Task: estimate the ML-r2SCAN+rVV10 with HSE06 band edges result for NdCd(110) on a Ge<sub>2</sub>ON<sub>2</sub>(110) substrate (remark: this method failed a lab check; 4f levels left out).
Answer: electron barrier 1.1 eV

Task: estimate the ML-r2SCAN+rVV10 result for AgPb<sub>15</sub>Te<sub>24</sub> [P1, #1].
Answer: estimated band gap 0.0 eV

Task: estimate the ML-DFT-r2SCAN result for HgRb<sub>2</sub>S<sub>2</sub> [I4/mmm, #139].
Answer: electronic permittivity by r2SCAN 3.3

Q: What does ML-DFT-HSE06 give for BeCd<sub>2</sub>Mg<sub>3</sub>Se<sub>9</sub>Zn<sub>3</sub> [Cm, #8]?
A: The estimated band gap is 2.7 eV.

Q: What does ML-r2SCAN+rVV10 give for C<sub>10</sub>H<sub>10</sub>ClNO<sub>3</sub> [P2<sub>1</sub>, #4]?
A: The energy of formation is -0.3 eV/atom.

Q: What does ML-DFT-r2SCAN give for SiO<sub>2</sub>/HfO<sub>2</sub> (amorphous, oxide dipole layer with Ba/Ge = 50/50) (remark: a learned potential made the glass; this method failed a lab check; the HfO2 is largely crystalline)?
A: The threshold shift is -0.80 V.

Q: What does ML-r2SCAN with HSE06 band edges give for VNi<sub>2</sub>Ga/diamond(111) (remark: this method failed a lab check)?
A: The electron barrier is 4.1 eV.

Task: estimate the ML-HSE06 + SOC result for the In<sub>0.75</sub>Ga<sub>0.25</sub>As<sub>0.5</sub>P<sub>0.5</sub>/Al<sub>0.5</sub>In<sub>0.5</sub>As heterojunction on a (001) AlP substrate (remark: this method failed a lab check).
Answer: hole barrier from the first layer into the second 0.1 eV

Task: estimate the ML-r2SCAN+rVV10 result for P63/mmc V2AlC(10-10) on P-62m Pd2Si(11-21) (remark: this method failed a lab check).
Answer: work of separation 2.6 J/m²

Q: What does ML-DFT-r2SCAN give for a Fe<sub>2</sub>PdZn(1 0 0) slab [P4/mmm, #123]?
A: The surface energy is 1.9 J/m2.

Task: estimate the ML-DFT-r2SCAN result for Ag<sub>3</sub>Pd<sub>2</sub>S<sub>10</sub>Sb<sub>3</sub> [Pca2<sub>1</sub>, #29].
Answer: static permittivity 18

Q: What does ML-DFT-r2SCAN give for HfSi5N8 [P-6]?
A: The shear modulus is 112 GPa.

Q: What does ML-r2SCAN+rVV10 give for the W<sub>3</sub>Se<sub>4</sub> bilayer (remark: this method failed a lab check)?
A: The work of separation is 0.37 J/m².

Q: What does ML-evGW0 give for GeS<sub>2</sub> [Pnma, #62]?
A: The estimated band gap is 2.7 eV.

Q: What does ML-r2SCAN+rVV10 give for amorphous Si49Ti27La24 oxide (remark: a learned potential made the glass)?
A: The Young's modulus is 79 GPa.

Q: What does ML-r2SCAN with HSE06's shift give for non-crystalline SiO<sub>2</sub>–TiO<sub>2</sub>–GeO<sub>2</sub> (40 mol% SiO<sub>2</sub>, 39 mol% TiO<sub>2</sub>, 21 mol% GeO<sub>2</sub>) (remark: a learned potential made the glass; this method failed a lab check)?
A: The estimated Tauc gap is 4.6 eV.